# ML estimates for possibly hypothetical materials (not first-principles results)

Crystal; Space group; System; Theory; Remark; Result
Y2PSe; R-3m; -; ML-r²SCAN; -; bulk modulus 86 GPa
Ga4As3P; P-43m; -; ML-HSE06; -; electronic permittivity 10.2
MgIn2O4; Fd-3m; In_Mg; ML-HSE06; further charges may be stable; transition level above valence band (+1/0) 3.61 eV
AuCo3B2; P6422; -; ML-r²SCAN; -; mean linear thermal expansion at 300 K 10.7 ppm/K